Estimates, from a fitted model

# ML-estimated lattice constant c [Å]
Bi2Co2EuH4O4 (I4/mmm): 11.10
AsErMgO (P4/nmm): 11.04
KFe1.8Co0.2As2 (I4/mmm): 14.16
Br5Cs5Hg2I4 (I4/mcm): 14.29
As3FeO12SnSr (R-3): 17.74
CaSe3 (P-421m): 4.543
F6Fe2K (P42nm): 8.40
B11CeTi (I4/mmm): 7.75
B4C3Li4Y3 (I4/mmm): 9.10
As4GaRb3Sr3 (P63mc): 9.05
HfTiSi (P-62m): 3.757
B3F12Li2Rb (P6222): 9.65
Al3PbZr5 (P63/mcm): 5.29
C6K3N6Nd (P-31m): 9.41
F0.2Zr4.8Ge3Pd0.5 (P63/mcm): 5.77
Ba3O14SeV2Zn3 (P321): 6.23
Cr0.87Mo0.13B2 (P6/mmm): 3.801
GdOCl0.2Br0.8 (P4/nmm): 8.91
Ce2Sn (P63/mmc): 10.40
N4Y5 (R-3m): 36.21
Mg3Sb0.62Bi1.38 (P-3m1): 7.34
K2TeC2 (I4/mmm): 9.21
Al4C4Ge (P63mc): 24.15
Br2K5NaO12S4 (P4/mnc): 8.18
RbSmTeSe (R-3m): 28.55
Rb3Dy0.6Y0.4Si2O7 (P63/mcm): 13.32
Hg2Ir (P4/mmm): 3.710
FeMnO3 (R-3c): 14.44
BaBiCaF (P4/nmm): 11.28
Ba4LiSb3S (I4/mcm): 12.91
Ni6Ge2.5P0.5 (P-62m): 4.406
SmFe3Ge3 (I4/mmm): 7.77